Predictions of a model fitted to DFT for real and hypothetical materials (not simulated directly):

## fcc In, (111) facet
an ML model of the study of adsorption in HSE06+D4 (starting from r2SCAN's structures) results
adsorption energy of Cl by HSE06+D4: -0.8 eV

## V solute in Ti at 600 K
ML-DFT (r2SCAN) results
free energy of segregation to grain boundaries: -0.2 eV

## orthorhombic Ba$_{3}$AlAs$_{3}$ [Pnma], (210) facet
ML-DFT (r2SCAN) results
ionization energy: 3.0 eV

## orthorhombic Ca$_{2}$Co$_{5}$GeB$_{2}$ [Cmmm]
ML-DFT (r2SCAN) results
formation energy: -0.2 eV per atom